Machine-learning estimates, not calculations

alpha-quartz silicon(IV) oxide, complex of a missing Si atom and a Se substitutional on O / surrogate DFT-HSE06 (remark: shallow levels aren't counted) / (−/2−) level relative to the valence band maximum 5.36 eV
monoclinic HfO2 (space group P21/c), Ca on Hf's site next to Ca on Hf's site / surrogate DFT-HSE06 / binding energy of the complex (Ca(Hf) (q = 0) + Ca(Hf) (q = 0) -> (Ca(Hf)-Ca(Hf)) (q = 0), > 0 is attractive) 0.58 eV
bixbyite scandium sesquioxide, complex of a Zr substitutional on Sc and a W substitutional on Sc / ML-DFT-HSE06 (remark: shallow levels aren't counted) / acceptor ionization energy (0/−) 5.07 eV
tetragonal zirconium(IV) oxide, vacancy-assisted diffusion of substitutional N on O sites, -1 charge state / ML-estimated DFT-r2SCAN / migration barrier 2.3 eV
cadmium(II) telluride (CdTe), complex of a Se substitutional on Te and a Se substitutional on Te / ML-predicted DFT-HSE06 / binding energy of the complex (neutral defects, > 0 is attractive) 0.02 eV
gallium mononitride (GaN), complex of a Nb substitutional on Ga and an In substitutional on Ga / estimated DFT-HSE06 (remark: shallow levels aren't counted) / (2+/+) level relative to the valence band maximum 2.09 eV
zinc monoxide (ZnO), complex of N at an interstitial site and a missing Zn atom / ML-estimated DFT-HSE06 / binding energy of the complex (v(Zn) (q = 0) + N(i) (q = +1) -> (v(Zn)-N(i)) (q = +1), > 0 is attractive) 3.46 eV
C (space group Fd-3m), B on C's site next to Zn on C's site / surrogate DFT-HSE06 (remark: shallow levels aren't counted) / (2−/3−) level relative to the valence band maximum 5.27 eV
rutile titanium(IV) oxide (space group P4_2/mnm), complex of Fe at an interstitial site and a Ga substitutional on Ti / estimated DFT-HSE06 / binding energy of the complex (neutral defects, > 0 is attractive) 3.1 eV
MgO (space group Fm-3m), interstitial F next to interstitial N / ML-predicted DFT-HSE06 / binding energy of the complex (F(i) (q = -1) + N(i) (q = -1) -> (F(i)-N(i)) (q = -2), > 0 is attractive) -0.02 eV
4H-carborundum (space group P6_3mc), complex of a missing Si atom and a P substitutional on Si / surrogate DFT-HSE06 (remark: shallow levels aren't counted) / (2−/3−) level relative to the valence band maximum 2.79 eV
cubic calcium difluoride, complex of O at an interstitial site and a Lu substitutional on Ca / surrogate DFT-HSE06 / binding energy of the complex (E_F at midgap, > 0 is attractive) 1.18 eV
cubic Y2O3 (space group Ia-3), Sr on Y's site next to a vacancy of O / estimated DFT-HSE06 / binding energy of the complex (E_F at midgap, > 0 is attractive) 0.89 eV
zircon-type hafnium(IV) silicate, complex of a Si antisite on the Hf site and a Ga substitutional on Si / ML-estimated DFT-HSE06 / binding energy of the complex (neutral defects, > 0 is attractive) 1.05 eV
wurtzite AlN (space group P63mc), vacancy of N next to a vacancy of N / ML-DFT-HSE06 / binding energy of the complex (v(N) (q = +2) + v(N) (q = +3) -> (v(N)-v(N)) (q = +5), > 0 is attractive) -1.88 eV
elemental silicon (Si), Ta(i) diffusion, +2 charge state / ML-estimated DFT-r2SCAN / migration barrier 2.36 eV
beta-Si3N4 (space group P63/m), C on Si's site next to Te on N's site / ML-estimated DFT-HSE06 / binding energy of the complex (neutral defects, > 0 is attractive) 3.67 eV
rhombohedral LaAlO3 (space group R-3c), interstitial Be next to interstitial Li / surrogate DFT-HSE06 (remark: shallow levels aren't counted) / (3+/+) level relative to the valence band maximum 4.46 eV
monoclinic hafnium zirconate (HfZrO4) (space group Pc), complex of a Ge substitutional on Zr and a B substitutional on Zr, long-range-ordered alloy / ML-DFT-HSE06 (remark: shallow levels aren't counted) / (−/3−) level relative to the valence band maximum 4.24 eV
BN (space group F-43m), Ca on B's site next to interstitial vanadium (V, which isn't a vacancy) / ML-DFT-HSE06 (remark: shallow levels aren't counted) / (+/0) level relative to the valence band maximum 3.82 eV
hexagonal lanthanum sesquioxide, complex of Ni at an interstitial site and an Y substitutional on La / ML-predicted DFT-HSE06 / binding energy of the complex (neutral defects, > 0 is attractive) 0.28 eV
indium monophosphide (InP), complex of C at an interstitial site and an As substitutional on P / ML-estimated DFT-HSE06 / binding energy of the complex (As(P) (q = 0) + C(i) (q = +2) -> (As(P)-C(i)) (q = +2), > 0 is attractive) 0.35 eV
α-aluminum(III) oxide, complex of a Sn substitutional on Al and a La substitutional on Al / ML-estimated DFT-HSE06 (remark: shallow levels aren't counted) / (3+/2+) level relative to the valence band maximum 0.03 eV
germanium (Ge), vacancy-assisted diffusion of substitutional Sn on Ge sites, +2 charge state / ML-DFT-HSE06 / migration barrier 1.39 eV
c-diindium trioxide, complex of an Y substitutional on In and a Ga substitutional on In / surrogate DFT-HSE06 / binding energy of the complex (Fermi level at the host's own trapped hole's level, > 0 is attractive) 0.15 eV
2H-tungsten(IV) sulfide (space group P6_3/mmc), complex of a P substitutional on S and an In substitutional on W / surrogate DFT-HSE06 / binding energy of the complex (In(W) (q = -2) + P(S) (q = -1) -> (In(W)-P(S)) (q = -3), > 0 is attractive) -1.1 eV
tetragonal strontium titanium trioxide, As(i) diffusion, +5 charge state / estimated DFT-HSE06 / migration barrier 1.88 eV
rutile tin(IV) oxide, W(i) diffusion, +2 charge state / estimated DFT-HSE06 / migration barrier 1.52 eV
aluminium (Al), vacancy-assisted diffusion of substitutional H on Al sites / surrogate DFT-r2SCAN / migration barrier 0.75 eV
α-quartz GeO2 (space group P3121), Al on Ge's site next to C on O's site / ML-DFT-HSE06 (remark: shallow levels aren't counted) / (2−/3−) level relative to the valence band maximum 5.31 eV
zinc-blende ZnS, Br(i) diffusion, -1 charge state / surrogate DFT-HSE06 / migration barrier 0.71 eV
zinc monoselenide (ZnSe), Zr(i) diffusion, +4 charge state / ML-predicted DFT-HSE06 / migration barrier 1.88 eV